Estimated by a model fitted to DFT

Fe4N(100) deposited on CuAl2(211) | ML-predicted r²SCAN+rVV10 | work per unit area to separate the interface into two free surfaces: 3.87 J m-2
Amm2 BaTiO3(010) on P2/c GdTaO4(001) | ML-predicted r²SCAN+rVV10 | work per unit area to separate the interface into two free surfaces: 1.62 J m-2
HoMg(100) deposited on TiB(001) | ML-predicted r²SCAN+rVV10 | work per unit area to separate the interface into two free surfaces: 3.39 J m-2
TiO(20-1) deposited on YCuS2(100) | ML-predicted r²SCAN+rVV10 (remark: this method failed a lab check: work of separation) | work per unit area to separate the interface into two free surfaces: 1.09 J m-2